Machine-learning estimates (not simulated directly).

compound  functional  remark  work of interfacial separation per unit area [J m⁻²]
La (111)/YF3 (111) (β-YF3 structure) stack  ML-r²SCAN+rVV10  this method failed a lab check  0.97